Formula  Space group  Method  Largest longitudinal e [C/m²]
CdAl4K3Sb7Se7  R3m  ML-DFT-r2SCAN  0.20
Cd2ZnSeS2  Cmc21  ML-r2SCAN+rVV10 and r2SCAN  0.36
NbOI2  C2  ML-r2SCAN+rVV10 and r2SCAN  3.53
AgMg2GaO4  I-42m  ML-DFT-r2SCAN  0.51
W3Ca2O8  P63mc  ML-r2SCAN+U  0.45
ordered Cd0.5Zn0.5O  Pna21  ML-DFT-r2SCAN  1.49
Ag3TeI  R3  ML-DFT-r2SCAN  0.36
DyPtSb  F-43m  ML-DFT-r2SCAN  0.39